Crystal & Space group & Case & Functional & Remark & Result \\
\hline
Os3Ga2RaSe4S6 & No. 12 & - & ML-r²SCANh & - & static dielectric constant 16.0 \\
YRh contact to β-Ga2O3(-201) & - & - & ML-r²SCAN & - & interface energy -2.73 J/m² \\
AcCd3C2N4F5 & No. 8 & - & ML-HSE06 & - & predicted band gap 3.47 eV \\
In9Ga2Sn3B6Ru4 & No. 8 & - & ML-r²SCAN & - & plasma frequency 3.05 eV \\
a-Hf–Y–La–Al–O (16.5 at.% Hf, 13.9 at.% Y, 4.8 at.% La, 1.5 at.% Al and 63.3 at.% O) & - & - & ML-r²SCAN+rVV10 & a learned potential made the glass & formation energy -3.77 eV/atom \\
Zr6FeAl2 contact to AlGaAs2(001) & - & - & ML-r²SCAN & - & interface energy -0.25 J/m² \\
Bi2MnSeSO9 & No. 2 & - & ML-r²SCAN+U+rVV10, with HSE06's ε∞ & - & static dielectric constant 23.7 \\
amorphous yttrium niobium silicon oxide (Y0.36Nb0.35Si0.29O1.995) & - & - & ML-r²SCAN+rVV10 & a learned potential made the glass & Young's modulus 86 GPa \\
Mn2BaB4 & No. 127 & - & ML-r²SCAN & - & predicted band gap 0.00 eV \\
a-Al–Ti–La–O (23.5 at.% Al, 10.2 at.% Ti, 4.2 at.% La and 62 at.% O) & - & - & ML-r²SCAN+rVV10 & a learned potential made the glass & density 3.87 g/cm³ \\
Y5PtS4 & I4/mmm & - & ML-r²SCAN & - & plasma frequency 3.85 eV \\
Cu2MgCa & No. 166 & - & ML-r²SCAN & - & formation energy -0.07 eV per atom \\
C6H15CdBr9O3 & No. 9 & - & ML-r²SCAN+rVV10 & - & hole mass 10.3 m_e \\
film of niobium carbide (100) on sodium lutetium sulfide (0001), lattice match 3 & - & - & ML-r²SCAN+rVV10 with HSE06 band edges & this method failed a lab check & electron barrier 2.25 eV \\
Fe & No. 225 & Ag as a dilute alloying solute & ML-r²SCAN & - & heat of solution from its element 1.83 eV \\
ordered MgSiSb0.5P1.5 & No. 5 & point defect Mg_i & ML-r²SCAN with HSE06 band edges & further charges may be stable & transition level above valence band (+1/0) 1.60 eV \\
Sr4ScNb4O13 & P4/mmm & - & ML-PBEsol & - & resistivity at 300 K 14.7 μΩ cm \\
β-Al1.25In0.5Ga0.25O3/β-Y0.75In0.5Sc0.75O3 heterojunction grown on β-Al1.25Ga0.75O3(010) & - & - & an ML model of a dielectric-dependent hybrid + SOC & this method failed a lab check & hole barrier from the first layer into the second -0.24 eV \\
AuIrNb2 & No. 65 & (100) surface & ML-r²SCAN & - & surface energy 2.23 J/m² \\
Ca4Au2O3 & P-3m1 & (0001) surface & ML-r²SCAN & - & surface energy 0.53 J/m² \\
BiRbTe2 & No. 166 & neutral point defect V_Rb, rubidium chemical potential at its upper limit & ML-r²SCAN+rVV10 & - & formation energy 2.94 eV \\
strontium stannate (001)/magnesium niobate (100) heterojunction & - & - & ML-r²SCAN+rVV10 with HSE06 band edges & - & valence offset (film less substrate) 0.42 eV \\
rubidium tetrachlorozincate (001) grown on sodium telluride (110) & - & - & ML-r²SCAN+rVV10 & this method failed a lab check & work of separation 0.31 J/m² \\
a-As-Te-Ga (33 at.% Te and 8 at.% Ga, balance As) & - & - & ML-r²SCAN+D3 & a learned potential made the glass & formation energy 0.05 eV/atom \\
RuY2O6 & No. 15 & single Y ↔ Ru site swap, charge: 0 & ML-r²SCAN & - & energy to exchange two nearby atoms 2.74 eV \\
SrAs2O6 & No. 162 & - & ML-r²SCANh & - & formation energy -1.97 eV per atom \\
In0.5Ga0.5As0.0625Sb0.9375/In0.9375Al0.0625P heterojunction grown on In0.5625Al0.4375As(001) & - & - & ML-HSE06 + SOC & this method failed a lab check & hole barrier from the first layer into the second 1.39 eV \\
HgBa2O2I2 & No. 12 & - & ML-r²SCAN+rVV10 & - & formation energy -2.09 eV per atom \\
AlHg2CuS4 & No. 121 & neutral point defect V_S, sulfur chemical potential at its upper limit & ML-r²SCAN & - & formation energy 1.85 eV \\
a-SiCaON (35.3 at.% Si, 3.9 at.% Ca, 33.4 at.% O and 27.4 at.% N) & - & - & ML-r²SCAN+rVV10 & a learned potential made the glass & Young's modulus 137 GPa \\
Au3Co(NO2)4(NO3)16 & P-1 & (1-20) surface & ML-r²SCAN+rVV10 & - & ionization potential 7.91 eV \\
In2Sc2Si & No. 166 & - & ML-r²SCAN & - & plasma frequency 4.30 eV \\